According to ML-DFT (r2SCAN), ThCr2Si2-type Co₂SmSi₂ has a reflectance at 633 nm of 45.4 %.

At the ML-DFT (r2SCAN) level, tetragonal Ca₂Ni₃P₂Pt₃ (space group P4̄m2) shows a reflectance at 633 nm of 55.8 %.

At the ML-DFT (r2SCAN) level, tetragonal As₉Au₂Sn (space group P4/mmm) shows a reflectance at 633 nm of 68.7 %.

At the ML-DFT (r2SCAN) level, tetragonal Pd₂BaGe₂ (space group P4/nmm) shows a reflectance at 633 nm of 67.5 %.

At the ML-DFT (r2SCAN) level, Ba7La7Mg14Ni17 (space group Im-3m) shows a reflectance at 633 nm of 56.3 %.

According to ML-DFT (r2SCAN), V2MnCo3La2 (space group Pn-3m) has a reflectance at 633 nm of 57.2 %.

According to ML-DFT (r2SCAN), BaZrAgZn (space group R3m) has a reflectance at 633 nm of 53.1 %.

At the ML-DFT (r2SCAN) level, orthorhombic GaRh₂Sc₂ (space group Cmmm) shows a reflectance at 633 nm of 51.7 %.